crystal; space group; system; method; remark; result
amorphous Ga9Ge8Si7Se76; -; -; ML-r²SCAN+D3; a learned potential made the glass; formation energy -0.23 eV/atom
Cs2ThH6; P-3m1; at 300 K; ML-r²SCAN+rVV10; -; isotopically pure lattice thermal conductivity 3.5 W/(m K)
molybdenum; -; cobalt dissolved at low concentration; ML-r²SCAN; -; heat of solution from its element 0.89 eV
tin; I4_1/amd; iron dissolved at low concentration; ML-r²SCAN; -; heat of solution from its element 1.41 eV
intermetallic Re3CoOs; Cmcm; (110) surface plane; ML-r²SCAN; -; work function 4.78 eV
tantalum iron aluminum germanide Ta2Fe2AlGe; P-4m2; (112) surface plane; ML-r²SCAN; -; work function 4.31 eV
Fe in Ru at 600 K; -; -; ML-r²SCAN; -; free energy of segregation to grain boundaries -0.28 eV
amorphous indium hafnium silicon germanium oxide (Hf/(In+Hf+Si+Ge) = 0.29, Si/(In+Hf+Si+Ge) = 0.13, Ge/(In+Hf+Si+Ge) = 0.05); -; -; ML-r²SCAN+rVV10; a learned potential made the glass; density 6.94 g/cm³
kappa-alumina; -; Ti_Al; ML-HSE; further charges may be stable; transition level above valence band (+1/0) 3.97 eV
P-6m2 WC(11-20) on P-3m1 CaMg2As2(0001); -; -; ML-r²SCAN+rVV10; this method failed a lab check; work of separation 2.01 J/m²
Ho(10-11) on top of cubic CdSe(110); -; -; ML-r²SCAN+rVV10 with HSE06 band edges; "this method failed a lab check; 4f levels left out"; electron barrier -0.33 eV
amorphous Al57Si43 oxynitride with 60% N; -; -; ML-r²SCAN+rVV10; a learned potential made the glass; Young's modulus 200 GPa